Surrogate-model predictions

4H-SiC, gallium atom occupying a silicon site paired with substitutional tin on the silicon sublattice by ML-estimated HSE06 => binding energy for all-neutral constituents 0 eV
α-Al2O3, P_O bound to a nearest-neighbour O vacancy, q = -1 by ML-r2SCAN => hopping barrier for long-range diffusion 4.89 eV
bixbyite Y2O3, 1NN complex of substitutional Al on the Y site with a single Ta atom replacing Y by ML-HSE06 => fixed-charge binding energy for Al_Y(0) + Ta_Y(+1) → Al_Y–Ta_Y(+1) 0.38 eV
C (space group Fd-3m), Li_i interstitial beside N substituting for C by surrogate HSE06 => binding energy (positive if they attract) (N_C(0) + Li_i(+1) → N_C–Li_i(+1)) 1.38 eV
Sc2O3 (space group Ia-3), -2 state of the Mn_Sc–V_Sc complex, bixbyite by surrogate HSE06 => long-range migration barrier 2.52 eV
InP, Ni on interstitial sites with charge +2, zinc-blende by estimated HSE06 => hopping barrier for long-range diffusion 0.97 eV
monoclinic HfO2, boron on the hafnium site next to the oxygen vacancy by ML-estimated HSE06 (remark: shallow levels aren't counted) => transition level above valence band (-2/-3) 5.31 eV
wurtzite GaN, Cu on Ga's site next to Zr on Ga's site by surrogate HSE06 (remark: shallow levels aren't counted) => transition level below conduction band (0/-1) 1.93 eV
wurtzite AlN, complex of P replacing a N atom and an extra, interstitial K atom by ML-estimated HSE06 => energy gain upon P_N(+1) + K_i(+1) → P_N–K_i(+2) -0.23 eV
zinc-blende BAs, Sc on B's site next to interstitial F by ML-HSE06 => pair binding energy for a Fermi level at the conduction band's bottom 0.65 eV
bulk 2H-WSe2, interstitial F next to interstitial Ni by ML-predicted HSE06 => binding energy of the complex formed via F_i(-1) + Ni_i(0) → F_i–Ni_i(-1) 0.14 eV
diamond-cubic Ge (space group Fd-3m), Ni at a site normally held by Ge paired with the V_Ge defect at nearest-neighbour distance by ML-estimated HSE06 => binding energy for all-neutral constituents 1.04 eV
β-Si3N4, Ba_Si-Te_N pair by surrogate HSE06 => binding energy (positive if they attract) (Ba_Si(-1) + Te_N(+1) → Ba_Si–Te_N(0)) 2.27 eV
tetragonal SnO, single Y atom replacing Sn directly beside N occupying one O site by ML-predicted HSE06 => reaction energy gain for N_O(-1) + Y_Sn(+1) → N_O–Y_Sn(0) 0.33 eV
TiC, Pd on the Ti site paired with a Ti vacancy, rock-salt by ML-estimated r2SCAN => energy barrier for diffusion (excluding formation) 4.73 eV
zinc-blende GaAs, substitutional beryllium on the gallium sublattice paired with a Cr_i interstitial by surrogate HSE06 => defect-pair binding energy for Be_Ga(-1) + Cr_i(+1) → Be_Ga–Cr_i(0) 0.54 eV